# Neural-network predictions

[ML-r2SCAN+rVV10] monolayer SnSe2 on Cu(110): unrelaxed work of separation = 3.69 J/m²
[ML-r2SCAN+rVV10] Pd (110)/1L PtSe2 contact: unrelaxed work of separation = 1.77 J/m²
[ML-r2SCAN+rVV10] PtTe/1L HfSe2 contact: unrelaxed work of separation = 0.29 J/m²
[ML-r2SCAN+rVV10] PtTe2/1L SnS2 contact: unrelaxed work of separation = 0.26 J/m²